Surrogate-model predictions

We ran surrogate HSE06 on a nearest-neighbor pair of Nb in place of one Ga atom and Cu in place of one Ga atom in wurtzite GaN [P63mc] and found that its pair binding energy (Cu_Ga(-2) + Nb_Ga(+2) → Cu_Ga–Nb_Ga(0)) is 2.09 eV.

When Zr on the Al sublattice with Se substituting for O as its nearest neighbour in alpha-Al2O3 [R-3c] is calculated with ML-predicted HSE06, the binding energy (positive if they attract) (Se_O(+3) + Zr_Al(+1) → Se_O–Zr_Al(+4)) is -0.87 eV.

We ran estimated HSE06 on O replacing a C atom beside substitutional F on the C sublattice in 4H-SiC and found that its fixed-charge binding energy (q = +5) is -1.98 eV.

When the nearest-neighbour configuration of the O interstitial and Y occupying one Zr site in HfZrO4 [Pc] (an ordered alloy) is calculated with estimated HSE06, the equilibrium binding energy at the host's own trapped hole's level is 0.61 eV.

When a nearest-neighbor pair of a Li atom at an interstitial site and a V_O vacancy in α-quartz SiO2 is calculated with surrogate HSE06, the charge-neutral pair binding energy is 1.42 eV.

When a complex of arsenic on the indium site and a fluorine atom at an interstitial site in bixbyite In2O3 is calculated with ML-estimated HSE06, the pair binding energy (As_In(+2) + F_i(-1) → As_In–F_i(+1)) is 1.03 eV.

When C in place of one O atom paired with a Cd atom occupying a Sn site in rutile SnO2 [P42/mnm] is calculated with ML-estimated HSE06, the pair binding energy at total charge +5 is 4.43 eV.

When the Si_Hf-W_Hf pair in polar orthorhombic HfO2 is calculated with ML-estimated HSE06, the fixed-charge binding energy (q = 0) is 0.14 eV.